Values estimated by a neural network for possibly hypothetical materials (not simulated directly):

ML-r2SCAN+U run on Ba4U2TiV2O17 (Pnma), neutral O vacancy, O-rich finished: formation energy E_f = 2.84 eV
ML-r²SCAN run on IrSiTe (P21/c, No. 14), neutral Te-site vacancy (V_Te), Te-rich chemical potentials finished: formation energy E_f = 4.02 eV
ML-r²SCAN run on bismuth iron garnet (Ia-3d, No. 230), neutral O-site vacancy (V_O), O-rich chemical potentials finished: formation energy E_f = 3.52 eV
ML-r²SCAN run on MgFeO2 (R-3m, No. 166), neutral Fe-site vacancy (V_Fe), Fe-rich chemical potentials finished: formation energy E_f = 0.81 eV
ML-r²SCAN run on Pb6Te5 (Pmmm, No. 47), neutral Te-site vacancy (V_Te), Te-rich chemical potentials finished: formation energy E_f = 1.87 eV
ML-r2SCAN+U run on KNaMg3AsAuO9 (P4mm, No. 99), neutral O-site vacancy (V_O), O-rich chemical potentials finished: formation energy E_f = 0.66 eV
ML-r²SCAN run on YHf4N6 (Cmcm), neutral Y vacancy, Y-rich finished: formation energy E_f = 4.00 eV
ML-r²SCAN run on Sn3Cu3Ga2 (P-4m2, No. 115), neutral Ga-site vacancy (V_Ga), Ga-rich chemical potentials finished: formation energy E_f = 0.79 eV
ML-HSE06 run on CsTaTeO6 (Imma, No. 74), neutral O-site vacancy (V_O), O-rich chemical potentials finished: formation energy E_f = 2.43 eV
ML-r²SCAN run on trinickel tetraselenide (Fd-3m, No. 227), neutral Se-site vacancy (V_Se), Se-rich chemical potentials finished: formation energy E_f = 1.91 eV
ML-r²SCAN run on C16H10ClCuN5O (P-1, No. 2), neutral O-site vacancy (V_O), O-rich chemical potentials finished: formation energy E_f = 3.14 eV
ML-r2SCAN+rVV10 run on Zn5S4Se (I-4, No. 82), neutral Se-site vacancy (V_Se), Se-rich chemical potentials finished: formation energy E_f = 4.09 eV
ML-r²SCAN run on Zr3Cu4Si4 (Immm), neutral Zr vacancy, Zr-rich finished: formation energy E_f = 2.96 eV
ML-r²SCAN run on TaCoSi (Ima2, No. 46), neutral Ta-site vacancy (V_Ta), Ta-rich chemical potentials finished: formation energy E_f = 3.51 eV
ML-r2SCAN+rVV10 run on Ag2PbSeO2 (Cmc21, No. 36), neutral Ag-site vacancy (V_Ag), Ag-rich chemical potentials finished: formation energy E_f = 0.46 eV
ML-r²SCAN run on CdIn2S4 (Imma), neutral Cd vacancy, Cd-rich finished: formation energy E_f = 3.58 eV
ML-r2SCAN+U run on Ca3Ni2O6 (R-3c, No. 167), neutral Ni-site vacancy (V_Ni), Ni-rich chemical potentials finished: formation energy E_f = 4.59 eV
ML-r²SCAN run on Li2NdCuOSeS (Amm2, No. 38), neutral S-site vacancy (V_S), S-rich chemical potentials finished: formation energy E_f = 4.06 eV
ML-r2SCAN+rVV10 run on Cr3In10S19 (R-3m, No. 166), neutral In-site vacancy (V_In), In-rich chemical potentials finished: formation energy E_f = 1.87 eV
ML-r²SCAN run on RaPd2P4 (I4/mmm, No. 139), neutral P-site vacancy (V_P), P-rich chemical potentials finished: formation energy E_f = 1.52 eV
ML-r2SCAN+rVV10 run on Rb4Sb2S5 (Cm), neutral Rb vacancy, Rb-rich finished: formation energy E_f = 3.67 eV
ML-r²SCAN run on Zr7NbSi2B14 (Pbam, No. 55), neutral Zr-site vacancy (V_Zr), Zr-rich chemical potentials finished: formation energy E_f = 4.20 eV
ML-r2SCAN+rVV10 run on CsDyBi2Se5 (Pnma, No. 62), neutral Se-site vacancy (V_Se), Se-rich chemical potentials finished: formation energy E_f = 2.18 eV
ML-r²SCAN run on La3IrGa2 (Pnma, No. 62), neutral La-site vacancy (V_La), La-rich chemical potentials finished: formation energy E_f = 2.59 eV